Properties predicted by machine learning for materials that may not exist

When amorphous As15Ga27Te40Se18 is calculated with ML-r2SCAN+D3 (remark: a learned potential made the glass), the predicted gap without tail states is 1.29 eV.
We ran ML-r2SCAN+D3 on amorphous Si39Sb11Se50 (remark: a learned potential made the glass) and found that its predicted gap without tail states is 1.77 eV.
We ran ML-r2SCAN on amorphous As91Sr9 oxynitride with 17% N (remark: a learned potential made the glass) and found that its predicted gap with tail states is 2.63 eV.
We ran ML-HSE06 on amorphous Ti65Si19Sc16 oxynitride with 40% N (remark: a learned potential made the glass) and found that its predicted gap with tail states is 2.91 eV.